{"compound": "Mn2Tl3As2", "space_group": "I4/mmm, No. 139", "method": "ML-r2SCAN meta-GGA", "plasma frequency ωp [eV]": 3.33}
{"compound": "Ti4GdRh5", "space_group": "I-43d, No. 220", "method": "ML-r2SCAN meta-GGA", "plasma frequency ωp [eV]": 3.45}
{"compound": "Hf4GaP", "space_group": "I422, No. 97", "method": "ML-r2SCAN meta-GGA", "plasma frequency ωp [eV]": 3.28}
{"compound": "YAgSb", "space_group": "I4/mmm, No. 139", "method": "ML-r²SCAN+rVV10", "plasma frequency ωp [eV]": 3.09}
{"compound": "Cd4InSe5", "space_group": "R3m, No. 160", "method": "ML-r²SCAN+rVV10", "plasma frequency ωp [eV]": 1.72}
{"compound": "Y13Sc2Sb6As3", "space_group": "Fddd, No. 70", "method": "ML-r2SCAN meta-GGA", "plasma frequency ωp [eV]": 1.84}
{"compound": "Ti8Fe9Sb2", "space_group": "R-3m, No. 166", "method": "ML-r2SCAN meta-GGA", "plasma frequency ωp [eV]": 2.11}
{"compound": "TiTe", "space_group": "Pnma, No. 62", "method": "an ML model of the bands' velocities (r²SCAN, with PBEsol's spin-orbit correction)", "plasma energy ħω_p (r2SCAN) [eV]": 1.39}
{"compound": "La2CuZn3", "space_group": "Fmmm, No. 69", "method": "ML-r2SCAN meta-GGA", "plasma frequency ωp [eV]": 3.79}
{"compound": "Mg5Co2", "space_group": "C2/c, No. 15", "method": "ML-r2SCAN meta-GGA", "plasma frequency ωp [eV]": 2.65}
{"compound": "Ba2Au3Ga5", "space_group": "Ibam, No. 72", "method": "ML-r2SCAN meta-GGA", "plasma frequency ωp [eV]": 3.64}
{"compound": "Ca2NiPd3", "space_group": "R-3m, No. 166", "method": "ML-r2SCAN meta-GGA", "plasma frequency ωp [eV]": 3.46}